Approximate values: calculated results with some random noise added.

If you need the pairing energy for neutral defects (isolated defects minus complex) for Ga on In's site next to interstitial O in bixbyite In2O3 (Ia-3), approximate HSE06 gives 0.41 eV.
The approximate r²SCAN+rVV10 value of the work of interfacial separation for the Si3Ge(112) (P-4m2) [diamond structure (110)]/GdGaO3(001) (Pnma) interface is 1.96 J/m^2.
At the approximate r2SCAN level, the upper-bound estimate of the (0 1 0) in-plane migration energy barrier for V_Hf-mediated Sr_Hf diffusion in polar orthorhombic HfO2 (q=-6) is 2.82 eV.
The approximate HSE06 pairing energy for neutral defects (isolated defects minus complex) for the Ga-F pair (Ga_Al–F_O) in theta-Al2O3 is 0.56 eV.
Note that the approximate HSE06 segregation energy from bulk Si0.75Ge0.25 for a substitutional Be impurity (Ge or Si site) at the Si0.75Ge0.25-on-Si(001) interface (1.69×10¹⁴ per cm²) (remark: the alloy is an ordered stand-in) is about 0.02 eV.
Checked the approximate HSE06 metastable E_CBM - E(2-/-) for the Mg-Ga pair (Mg_Ti–Ga_Ti) in rutile TiO2 (remark: sensitive to the host's soft mode) and got 3.29 eV.
For P for Si in plane 3 (site 1, with 4 Si as neighbours) at a contact of amorphous Pt0.50Si0.50 on Si, sample 3, the bulk-to-site segregation energy at the approximate HSE06 + spin-orbit coupling level of theory is -1.21 eV.
For the Mn impurity in Ag at T = 450 K, the lowest site segregation energy ΔE_seg at the approximate r2SCAN level of theory is about 0.1 eV.
For the E(impurity at interface) − E(impurity in bulk Ge) of F as an interstitial at the interface of Si0.5Ge0.5 on Ge(001) (1.55×10¹⁴ per cm²) (remark: the alloy is an ordered stand-in), approximate r2SCAN yields -0.22 eV.
As for a substitutional Se impurity (Ge or Si site) at the Si0.5Ge0.5-on-Si(001) interface (1.69×10¹⁴ per cm²) (remark: the alloy is an ordered stand-in), the energy with respect to the main interfacial site when replacing Si in the silicon interior with approximate HSE06 comes out at about 0.0 eV.
The approximate HSE06 data give the E_CBM - E(-/0) for C on N's site next to Sc on Al's site in wurtzite AlN (P63mc) as about 2.9 eV.
